Machine-learning estimates, not calculations

| Crystal | Theory | Remark | Result |
|---|---|---|---|
| Pm-3m LaZn(110) on Immm Li2PdO2(001) | surrogate r2SCAN+rVV10 | this method failed a lab check: work of separation | separation work 1.5 J/m2 |
| hexagonal Ni$_3$N(11-21)/β′-TaRu(111) interface | surrogate r2SCAN+rVV10 | - | separation work 4.65 J/m2 |
| monoclinic TaAs$_2$(10-1)/hexagonal CdS(10-10) interface | surrogate r2SCAN+rVV10 | this method failed a lab check: work of separation | separation work 0.6 J/m2 |
| antiperovskite Na$_3$OCl(110)/tetragonal CuGaS$_2$(110) interface | surrogate r2SCAN+rVV10 | - | separation work 0.35 J/m2 |
| orthorhombic BaI$_2$(100)/rhombohedral NdAlO$_3$(01-12) interface | surrogate r2SCAN+rVV10 | - | separation work 0.88 J/m2 |
| F-43m BAs(110) on P21/m TiS3(001) | surrogate r2SCAN+rVV10 | - | separation work 1.12 J/m2 |
| TiC(001) covered by Pb(001) | surrogate r2SCAN+rVV10 | this method has passed no lab check, and failed one on pairs that react | ideal work of separation (W$_{sep}$) 1.03 J/m2 |
| rhombohedral KLuS$_2$(10-14)/cubic Rb$_2$S(110) interface | surrogate r2SCAN+rVV10 | - | separation work 0.4 J/m2 |
| NbC(110) covered by AgMg(110) | surrogate r2SCAN+rVV10 | this method has passed no lab check, and failed one on pairs that react | ideal work of separation (W$_{sep}$) 2.6 J/m2 |
| P42/mnm RuO2(100) on P-421c Pd4Se(100) | surrogate r2SCAN+rVV10 | - | separation work 1.87 J/m2 |
| tetragonal HgCdTe$_2$(100) [zincblende (110)]/cubic KMgF$_3$(110) interface | surrogate r2SCAN+rVV10 | - | separation work 0.27 J/m2 |
| I4/mmm Pt2Si(100) on P-4m2 Si3Ge(110) [diamond structure (100)] | surrogate r2SCAN+rVV10 | this method failed a lab check: work of separation | separation work 2.59 J/m2 |
| RhSi(110) covered by Mg(0001) | surrogate r2SCAN+rVV10 | this method has passed no lab check, and failed one on pairs that react | ideal work of separation (W$_{sep}$) 2.01 J/m2 |
| P-3m1 Ti2O(0001) on Fm-3m Rb2S(111) | surrogate r2SCAN+rVV10 | this method failed a lab check: work of separation | separation work 0.39 J/m2 |
| orthorhombic Pt$_3$Ge$_2$(100)/rhombohedral Bi$_3$Se$_4$(0001) interface | surrogate r2SCAN+rVV10 | - | separation work 1.5 J/m2 |
| hexagonal MnAs(10-10)/anti-ThCr2Si2-type Gd$_2$BiO$_2$(103) interface | surrogate r2SCAN+rVV10 | - | separation work 1.24 J/m2 |
| cubic MgAg(110)/hexagonal Co(10-10) interface | surrogate r2SCAN+rVV10 | - | separation work 2.66 J/m2 |
| CsCl-type NdHg(110)/orthorhombic Ni$_2$Ge(100) interface | surrogate r2SCAN+rVV10 | - | separation work 2.58 J/m2 |
| face-centered cubic Ag(111)/AuCu3-type TmIn$_3$(111) interface | surrogate r2SCAN+rVV10 | - | separation work 1.76 J/m2 |
| hexagonal PbI$_2$(0001) [4H polytype]/zinc-blende BeTe(110) interface | surrogate r2SCAN+rVV10 | - | separation work 0.16 J/m2 |
| hexagonal VB$_2$(10-11)/α-Al(111) interface | surrogate r2SCAN+rVV10 | - | separation work 2.43 J/m2 |
| MgSiN$_2$(100) covered by Sc(0001) | surrogate r2SCAN+rVV10 | this method failed its lab check | ideal work of separation (W$_{sep}$) 2.81 J/m2 |
| I4/mcm Ni2B(110) on F-43m ZnTe(110) | surrogate r2SCAN+rVV10 | this method failed a lab check: work of separation | separation work 2.04 J/m2 |
| fcc Ac(110)/cubic YNiBi(110) interface | surrogate r2SCAN+rVV10 | this method failed a lab check: work of separation | separation work 1.66 J/m2 |
| cubic LuMg(110)/rhombohedral Ti$_5$Al$_2$C$_3$(0001) interface | surrogate r2SCAN+rVV10 | - | separation work 2.94 J/m2 |
| α-Pt$_2$Si(100)/cubic La$_2$O$_3$(110) interface | surrogate r2SCAN+rVV10 | this method failed a lab check: work of separation | separation work 1.43 J/m2 |
| rock-salt TmN(100)/trigonal BaMg$_2$Bi$_2$(0001) interface | surrogate r2SCAN+rVV10 | - | separation work 0.95 J/m2 |
| hcp Lu(0001)/orthorhombic Co$_2$Si(101) interface | surrogate r2SCAN+rVV10 | - | separation work 4.3 J/m2 |
| C15 YRh$_2$(110)/B2 HoMg(110) interface | surrogate r2SCAN+rVV10 | - | separation work 3.36 J/m2 |
| tetragonal Nb$_4$N$_5$(001)/bcc V(100) interface | surrogate r2SCAN+rVV10 | - | separation work 3.82 J/m2 |
| face-centered cubic Ag(100)/tetragonal Pd$_4$Se(001) interface | surrogate r2SCAN+rVV10 | - | separation work 2.7 J/m2 |
| Fm-3m CaF2(111) on I4/mmm Ca4Sb2O(001) | surrogate r2SCAN+rVV10 | - | separation work 0.48 J/m2 |